Output of a DFT surrogate for known or invented materials:

When a native Cl interstitial in Ba2ZnS3I3Cl27 [P-1] is calculated with ML-DD-RSH-CAM (remark: further charges may be stable), the trap level E_t − E_v (0/−) is 2.42 eV.